According to ML-r²SCAN+rVV10, Pm-3m FeCo(110) on R-3m PtCoO2(11-20) (remark: this method failed a lab check) has an interfacial work of separation of 3.28 J/m².
At the ML-r²SCAN+rVV10 level, Fd-3m LaRh2(111) on P21/c HfO2(11-1) (remark: this method failed a lab check) shows an interfacial work of separation of 1.67 J/m².
At the ML-RPBE level, Al2 Cu3 Fe1(110) in P4/mmm shows a hydrogen adsorption energy calculated with the RPBE functional of -0.24 eV.
According to ML-HSE06 with spin–orbit coupling, AlGaAs (Al fraction 0.375)/Al₀.₉₃₇₅Ga₀.₀₆₂₅As₀.₉₃₇₅P₀.₀₆₂₅, coherently strained to (001)-oriented GaAs (remark: this method failed a lab check) has a conduction band offset (Al₀.₉₃₇₅Ga₀.₀₆₂₅As₀.₉₃₇₅P₀.₀₆₂₅ relative to Al₀.₃₇₅Ga₀.₆₂₅As) of -0.21 eV.
At the ML-DFT-r2SCAN level, Mg1 N4 Sr1 W2 in P-3m1 shows an elastic shear modulus of 167 GPa.
At the ML-DFT-r2SCAN level, the (10-10) surface of Mn7Al19 in P-3m1 shows a vacuum work function of 4.27 eV.
At the ML-DFT-r2SCAN level, Er4 Ir1 Ru3 in Pmm2 shows an intrinsic resistivity at 300 K of 29.0 micro-ohm cm.
According to ML-DFT-r2SCAN, F3 O2 Rb2 V1(001) in Pnma (from the bulk band edges) has a valence band maximum below the vacuum level of 5.71 eV.
At the ML-r²SCAN+rVV10 level, tetragonal PbTiO₃(100) on top of cubic MnSe(100) (remark: this method failed a lab check) shows an interfacial work of separation of 1.33 J/m².
According to ML-DFT-HSE06, the Cl_{O} defect in Ge1 O8 Si3 in P3₂21 (remark: further charges may be stable) has a (0/−) CTL above the VBM of 4.67 eV.
According to ML-DFT-r2SCAN, As7 Fe4 Mg1 Rh4 Sr4 in P1 has an elastic shear modulus of 35.1 GPa.
According to an ML model of the study of adsorption in HSE06+D4 (starting from r²SCAN's structures), Mn1 Se2(10-1) in P2₁/m has a H adsorption energy (HSE06+D4) of 0.21 eV.